| compound | symmetry | theory | result |
|---|---|---|---|
| Co2 Rh1 Si1 | Fm-3m | ML-r²SCAN | mean linear thermal expansion at 300 K 10 ppm/K |
| Mn1 O5 Rh1 Sr1 | R-3 | ML-r²SCAN, quasi-harmonic to first order | mean linear thermal expansion at 300 K by r2SCAN 7 10⁻⁶/K |
| BiInO3 | C2/c | ML-r²SCAN, quasi-harmonic to first order | mean linear thermal expansion at 300 K by r2SCAN 8 10⁻⁶/K |
| Ba4Ni4WS8O6 | R-3m | ML-r²SCAN+U | mean linear thermal expansion at 300 K 13 ppm/K |
| beryllium diboride | R-3m | ML-r²SCAN, quasi-harmonic to first order | mean linear thermal expansion at 300 K by r2SCAN 7 10⁻⁶/K |
| Al4 Ir3 Pd1 | P4/mmm | ML-r²SCAN, quasi-harmonic to first order | mean linear thermal expansion at 300 K by r2SCAN 8 10⁻⁶/K |
| Ba2 Cu2 Ge1 Ni1 | Fmmm | ML-r²SCAN, quasi-harmonic to first order | mean linear thermal expansion at 300 K by r2SCAN 16 10⁻⁶/K |
| cadmium orthosilicate | Pnma | ML-r²SCAN, quasi-harmonic to first order | mean linear thermal expansion at 300 K by r2SCAN 7 10⁻⁶/K |
| Au1 Ni1 Y2 | Amm2 | ML-r²SCAN, quasi-harmonic to first order | mean linear thermal expansion at 300 K by r2SCAN 12 10⁻⁶/K |
| Ga2SiO5 | Pnnm | ML-r²SCAN, quasi-harmonic to first order | mean linear thermal expansion at 300 K by r2SCAN 7 10⁻⁶/K |
| copper cobaltite | Pnma | ML-r²SCAN, quasi-harmonic to first order | mean linear thermal expansion at 300 K by r2SCAN 7 10⁻⁶/K |
| ThTiO4 | I41/a | ML-r²SCAN, quasi-harmonic to first order | mean linear thermal expansion at 300 K by r2SCAN 6 10⁻⁶/K |
| Ce1 Rh1 Sn1 | P-62m | ML-r²SCAN, quasi-harmonic to first order | mean linear thermal expansion at 300 K by r2SCAN 12 10⁻⁶/K |
| Si3 Sn7 | Im-3m | ML-r²SCAN | mean linear thermal expansion at 300 K 16 ppm/K |
| Ca2 Ni2 Sn1 | Immm | ML-r²SCAN, quasi-harmonic to first order | mean linear thermal expansion at 300 K by r2SCAN 16 10⁻⁶/K |
| Be1 C2 Ho2 | I4/mmm | ML-r²SCAN, quasi-harmonic to first order | mean linear thermal expansion at 300 K by r2SCAN 7 10⁻⁶/K |